Rough figures, taken from calculations and perturbed at random.

The approximate r2SCAN data give the energy of the P-site substitutional defect in the fourth atomic layer on the InP side, relative to the primary interface site for Se substituting for As or P at the In$_{0.5}$Ga$_{0.5}$As/InP(001) interface (areal density 1.43 × 10¹⁴ cm⁻²) as 0.04 eV.
Checked the approximate r²SCAN+rVV10 with HSE06 band edges CBM of HfNI relative to WTeS for HfNI on WTeS and got 0.3 eV.
The approximate HSE06 number for the energy barrier for migration along [0 0 1] of diffusion of interstitial F in HfSiO$_4$ (I4$_1$/amd, no. 141, zircon-type, q = -1) is about 0.31 eV.
For the B-type pentoxide-type Ta$_2$O$_5$(100)–Ir(001) interface (remark: this method failed a lab check: a work of adhesion's change between two substrates), the ideal work of separation expected from approximate r²SCAN+rVV10 is 1.7 J/m².
At the approximate r2SCAN level, the upper-bound estimate of the three-dimensional migration energy barrier for Pt migration by the interstitial mechanism in ZrO2 (P21/c, monoclinic, charge 0) (remark: The lowest form's or the saddle's largest moves, in the smaller cell and then in HSE06, add up to over 0.8 Å, so HSE06's value is less sure) is about 2.93 eV.
Within approximate HSE06, the E(solute at interface) − E(solute in bulk AlAs) for substitutional Se on the As site at the AlAs/GaAs(001) interface (areal density 1.56 × 10¹⁴ cm⁻²) comes to 0.03 eV.
Density functional theory with approximate r²SCAN+rVV10 puts the ideal work of separation for P6$_3$/mmc Zr(10$\bar{1}$1) deposited on P4$_2$/nmc Nb$_4$O$_5$(201) at 3.21 J/m².
Question: For thallium substituted for germanium or silicon at the interface of Si$_{0.75}$Ge$_{0.25}$ grown on Si(110) (areal density 0.6 × 10¹⁴ cm⁻²) (remark: the alloy is an ordered stand-in), what is the energy change on moving the impurity from bulk silicon to the interface in approximate r2SCAN? Answer: about -0.15 eV.
The predicted CBM of Hg$_{0.375}$Zn$_{0.625}$Se relative to Cd$_{0.4375}$Mg$_{0.5625}$S$_{0.125}$Se$_{0.875}$ for Cd0.4375Mg0.5625S0.125Se0.875/Hg0.375Zn0.625Se on InP(001), using approximate HSE06 with spin–orbit coupling, is about -0.9 eV.
For the energy barrier for migration along [1 0 0] of P migration by the vacancy mechanism in TiSi2 (Fddd, C54, on Si's site, paired with a vacancy of Si), approximate r2SCAN yields 0.70 eV.
The short answer is that the approximate r2SCAN free energy of solute segregation to grain boundaries for the Rh(Li) alloy at 900 K is -0.58 eV.
Turning to a defect pair of an In monovacancy and Sn substituting for Ga in ZnGaInO$_4$ (P2/m, no. 10, modeled as an ordered alloy) (remark: Sn_Ga–v_In(0) can rearrange into a lower defect; Sn_Ga–v_In(-1) can rearrange into a lower defect; Sn_Ga–v_In can rearrange into a lower defect), the approximate HSE06 metastable (0/1-) acceptor level above the valence band amounts to about 1.18 eV.
The pairing energy (B$_{\mathrm{Si}}$[0] + N$_{\mathrm{O}}$[1+] ⇌ (B$_{\mathrm{Si}}$-N$_{\mathrm{O}}$)[1+], positive means attraction) that approximate r2SCAN assigns to a defect pair of N substituting for O and B substituting for Si in zircon-type HfSiO$_4$ (remark: B_Si–N_O(+1) has rearranged away from the named sites) is about 3.16 eV.
For a defect pair of interstitial F and a Ga monovacancy in GaN (remark: v_Ga–F_i can rearrange into a lower defect; F_i can rearrange into a lower defect), approximate HSE06 gives the pairing energy (Fermi energy at the valence band edge, positive means attraction) as about 2.62 eV.
In the approximate HSE06 with spin–orbit coupling description of the MgS$_{0.9375}$Te$_{0.0625}$/Zn$_{0.8125}$Mg$_{0.1875}$S$_{0.6875}$Te$_{0.3125}$ heterojunction grown on GaAs(001), the CBM of Zn$_{0.8125}$Mg$_{0.1875}$S$_{0.6875}$Te$_{0.3125}$ relative to MgS$_{0.9375}$Te$_{0.0625}$ is -0.5 eV.
In this work, the Schottky barrier Φ$_p$ for 1L MoS$_2$ supported on W(100) (remark: the sheet didn't stay whole; this method failed a lab check: a barrier's change between two contacts, against spectra) at the approximate r²SCAN+rVV10 with HSE06 band edges level is 1.26 eV.
In the approximate PBE0 description of a vacancy of Hf next to a vacancy of O in HfO2 (Pca21) (remark: the host may rearrange around v_Hf–v_O(+1); the host may rearrange around v_Hf–v_O(0)), the (1+/0) donor level above the valence band is about 1.8 eV.
Within the approximate HSE06 approximation, the (1-/2-) double acceptor level below the conduction band for Al on Si's site next to a vacancy of O in ZrSiO4 (I41/amd) takes the value 0.01 eV.
